# Approximate values from a learned model for materials that may not exist

Calculations on AgBi2GdSe5 (Cmc2_1, No. 36) with ML-r²SCAN shifted to the HSE06 gap + spin-orbit coupling yield a refractive index at a wavelength of 589 nm of 4.14. Calculations on a neutral V_C center in Hf3SiC2 (P6_3/mmc, No. 194) (C-rich) with ML-r2SCAN yield a net magnetic moment change Δμ of 0.00 μB. Calculations on FrPN (Amm2) with ML-HSE06 yield an estimated E_gap with SO coupling of 1.70 eV. With ML-r2SCAN, we obtain for Mn2GeO2 (Pmmn, No. 59) a magnetisation μ0M of 0.000 T.